Ba2PdIrZn6 (R-3m) | ML-r²SCAN | Debye sound velocity vD: 1.9 km/s